Estimated by a model fitted to DFT

Compound, Functional, Remark, Work of separation [J/m²]
Pm-3m YMg(110) on Pa-3 MgSe2(110), surrogate r²SCAN+rVV10, this method failed a lab check: work of separation, 2.89
β-DyH₂(111)/rhombohedral SnSb₂Te₄(0001), surrogate r²SCAN+rVV10, this method failed a lab check: work of separation, 0.95
cubic perovskite KTaO₃(110)/cubic ZnS(110), surrogate r²SCAN+rVV10, -, 0.89
tetragonal Ba₂Nb₅O₉(001)/monoclinic ZrTe₃(001), surrogate r²SCAN+rVV10, -, 1.19
orthorhombic InS(100)/cubic FeS₂(100), surrogate r²SCAN+rVV10, -, 0.63
P-6m2 WC(10-10) on P21/c Ba3P14(010), surrogate r²SCAN+rVV10, this method failed a lab check: work of separation, 1.27
I4/mmm K2MgH4(001) on P63/mmc Al5C3N(0001), surrogate r²SCAN+rVV10, -, 0.35
cubic Laves phase LuIr₂(111)/hexagonal Ti(101̄1), surrogate r²SCAN+rVV10, -, 5.93
Pm-3n Nb3Pt(110) on P3121 GeO2(01-11), surrogate r²SCAN+rVV10, this method failed a lab check: work of separation, 3.84
tetragonal Nb₅Si₃(100)/face-centered cubic Al(100), surrogate r²SCAN+rVV10, -, 3.55
orthorhombic ZrSi(010)/orthorhombic Ti₃B₄(001), surrogate r²SCAN+rVV10, -, 2.96
hexagonal NbSi₂(0001)/rhombohedral InSe(0001), surrogate r²SCAN+rVV10, this method failed a lab check: work of separation, 0.74
body-centered cubic Mo(111)/body-centered cubic Na(111), surrogate r²SCAN+rVV10, -, 1.48
Fm-3m Co(111) on Pbcn W2C(111), surrogate r²SCAN+rVV10, -, 4.06
Cmc21 Rb2S3(010) on P4/nmm CaHBr(001), surrogate r²SCAN+rVV10, -, 0.21
I4/mmm In(101) on R-3 CaPtF6(11-20), surrogate r²SCAN+rVV10, this method failed a lab check: work of separation, 1.07
cubic Nb₃Al₂C(100)/hexagonal VP(101̄0), surrogate r²SCAN+rVV10, -, 3
monoclinic Nb₂Se₃(101̄)/hexagonal Pd₂Ge(101̄0), surrogate r²SCAN+rVV10, -, 1.15
orthorhombic IrGe(101)/tetragonal Sn(100), surrogate r²SCAN+rVV10, -, 1.9
CuAu(101)/Ga-terminated Ti₂GaC(0001) (211 MAX structure) stack, surrogate r²SCAN+rVV10, "this method has passed no lab check, and failed one on pairs that react", 2.65
orthorhombic Nb₅B₆(010)/hexagonal Nb₂GaC(0001), surrogate r²SCAN+rVV10, -, 4.68
orthorhombic YGe₃(010)/cubic Cu₃TaS₄(100), surrogate r²SCAN+rVV10, this method failed a lab check: work of separation, 1.95
cubic TaIr₃(100)/cubic SnTe(111), surrogate r²SCAN+rVV10, this method failed a lab check: work of separation, 2.17
I41/amd CaCrO4(101) on P4/nmm LaOF(100), surrogate r²SCAN+rVV10, -, 1.1
face-centered cubic Pt(100)/tetragonal RbN₃(001), surrogate r²SCAN+rVV10, this method failed a lab check: work of separation, 1.12
orthorhombic PtGe₂(110)/tetragonal CaHI(001), surrogate r²SCAN+rVV10, this method failed a lab check: work of separation, 0.21
Pm-3m ZrRu(100) on Im-3m Mo(100), surrogate r²SCAN+rVV10, -, 6.7
D019 Ti₃Al(0001)/fcc Cu(110), surrogate r²SCAN+rVV10, -, 3.84
tetragonal Nb₄N₅(100)/trigonal Ac₂O₃(0001), surrogate r²SCAN+rVV10, this method failed a lab check: work of separation, 2.16
orthorhombic Hf₃AlN(001)/cubic Si(111), surrogate r²SCAN+rVV10, this method failed a lab check: work of separation, 2.98
MgCu2-type NdPt₂(110)/cubic CdTe(110), surrogate r²SCAN+rVV10, this method failed a lab check: work of separation, 1.4
hexagonal Ta₃AlC₂(0001)/monoclinic AlNbO₄(001), surrogate r²SCAN+rVV10, this method failed a lab check: work of separation, 2.05